CoGa3 on CdZnTe2(110) was studied in ML-DFT-r2SCAN, where its interface energy equals 0.84 J/m².
GaN (10$\bar{1}$0) covered by VP was studied in ML-DFT-r2SCAN, where its interface energy equals 1.95 J/m².
Within ML-DFT-r2SCAN, AlGaSb$_2$ (110) covered by Ta$_2$Si is found to have an interface energy of 1.42 J/m².
Within ML-DFT-r2SCAN, 4H-SiC (0001) covered by HfGe$_2$ is found to have an interface energy of 1.51 J/m².